None of the values below was calculated or measured; each is a machine-learned estimate of what the named method would yield. Some random noise has been added.

Going by estimated r2SCAN, the energy of segregation (dopant at the optimal interface site minus dopant in the semiconductor) for the Yb/Ge(111) heterointerface hosting Mg substituting for Ge (remark: an idealized interface) should be about -1.2 eV.
Turning to the interface between Nb(110) and SrO-ended SrTiO3(001) (cubic perovskite structure) containing O at a dose of 7.9e14 cm^-2 (remark: this method failed a lab check: a work of adhesion's change between two substrates), the estimated r2SCAN+rVV10 work of separation (relaxed, with the impurity staying on whichever surface gives the lower energy) amounts to about 1.1 J/m2.
If you need the neutral-pair binding energy for the first-neighbour pair formed by a vacancy left by a missing S atom and substitutional In on the W site in WS2 (P63/mmc), estimated HSE06 gives about 1.3 eV.
For Cd(0001) on HfO2(001) (tetragonal zirconia structure) with 0.42 ML of Cl between them (remark: this method failed a lab check: a work of adhesion's change between two substrates), the relaxed separation work (lower of the values for leaving the impurity on the film or on the substrate) at the estimated r2SCAN+rVV10 level of theory is 0.69 J/m².
For the impurity-modified work of separation for the Sn(100)/B-ended ScB2(11-21) (aluminium diboride structure) stack with O at 3.8 atoms per nm² between the layers (remark: not checked against measurements), the estimated r2SCAN value is 1.2 J/m2.
Estimated HSE06 puts the neutral-state binding energy for substitutional Be on the Zr site and one B atom in place of a host Zr atom on neighbouring sites in HfZrO4 at 0.4 eV.
Q: What is the estimated r2SCAN+rVV10 work of separation (relaxed, with the impurity staying on whichever surface gives the lower energy) for Cu(111) on NiGe(011) (MnP structure) with an amount of P equivalent to 0.18 ML where the two meet (remark: this method has passed no lab check, and failed one on pairs that react)? A: about 2.33 J/m².
The table lists the estimated r2SCAN best-site segregation energy for an extra Na atom between lattice sites at an interface site in the Sc3Si5/Ge(001) stack (remark: an idealized interface) as -1.3 eV.
In estimated r2SCAN, the dopant segregation energy (best interface site relative to the semiconductor interior, negative if the interface is preferred) associated with a single Sb atom replacing Si at the junction of Ni2Ga3 and Si(001) (remark: an idealized interface) is -0.54 eV.
In the case of a layer of Ir(001) on a substrate of fluorite-type CaF2(111) with F at a coverage of 1/2 ML sandwiched between them (remark: not checked against measurements), the impurity-modified work of separation from estimated r2SCAN is about 0.4 J/m².
The defect binding energy (pair and separate parts all uncharged, positive means bound) obtained with estimated HSE06 for a substitutional Co atom and an interstitial W atom on neighbouring sites in germanium is about 2.6 eV.
